Surrogate-model predictions:

Si2N2O(110)/Bi2GeTe4(0001) by ML-r2SCAN+rVV10 (remark: this method failed a lab check) -> W_sep 0.47 J m-2